Estimated by a model fitted to DFT

Zn(0001) bonded to MgF2(101)
functional: ML-r2SCAN+rVV10
remark: this method failed a lab check: a work of adhesion's change between two substrates
work of separation: 0.31 J/m²